Calculated results with some random noise added

diamond cubic Si (Fd-3m), N on Si's site next to a vacancy of Si / approximate HSE06 / 0/-1 level, VBM-referenced 0.53 eV
diamond (C), Be in place of one C atom paired with P on the C site / approximate HSE06 / (0/-1) level measured from the valence band maximum 2.02 eV
2H-MoS2 (P63/mmc), Cl_S substitution beside a C_S substitution / approximate HSE06 / energy of the 0/-1 transition above the valence band top 0.18 eV
β-Ga2O3, Mg_Ga-Zn_Ga pair / approximate HSE06 / -1/-2 charge-state transition energy above the VBM 1.89 eV
4H-SiC, Cl in place of one C atom next to Si replacing a C atom / approximate HSE06 / (+3/+2) level measured from the valence band maximum 1.29 eV
monoclinic HfO2, S on O's site next to W on Hf's site / approximate HSE06 (remark: S_O–W_Hf(+8) may not be converged; S_O–W_Hf(+6) may not be converged; the host may rearrange around S_O–W_Hf(+6); the host may rearrange around S_O–W_Hf(+8); a level of S_O–W_Hf may be missing) / +8/+6 ionization level above the VBM 0.91 eV
α-Al2O3, substitutional Hf on the Al site with an extra H atom between lattice sites as its nearest neighbour / approximate HSE06 / -1/-2 thermodynamic level (from VBM) 8.26 eV
monoclinic ZrO2 (P21/c), Nb on Zr's site next to interstitial F / approximate HSE06 (remark: Nb_Zr–F_i(+2) can rearrange into a lower defect; Nb_Zr–F_i(+2) is lower with its parts further apart; Nb_Zr–F_i can rearrange into a lower defect; the host may rearrange around Nb_Zr–F_i(+2)) / ε(+2/+1) referenced to the valence band edge 0.64 eV
rock-salt MgO, nearest-neighbor pair of a V_O vacancy and a vacant magnesium site / approximate HSE06 / 0/-1 thermodynamic level (from VBM) 3.38 eV
C-type Y2O3, Ca at a site normally held by Y in the first coordination shell of a single Si atom replacing Y / approximate HSE06 / (0/-2) level measured from the valence band maximum 5.3 eV
zinc-blende GaP, vacancy on the P sublattice as a nearest neighbour of a single Zn atom replacing Ga / approximate HSE06 / 0/-1 charge-state transition energy above the VBM 2.38 eV
Hf0.5Zr0.5O2 in hafnia's polar orthorhombic form, with Hf and Zr in alternate (001) planes, substitutional Y on the Zr site paired with one Y atom in place of a host Zr atom at nearest-neighbour distance / approximate HSE06 / 0/-2 thermodynamic level (from VBM) 0.53 eV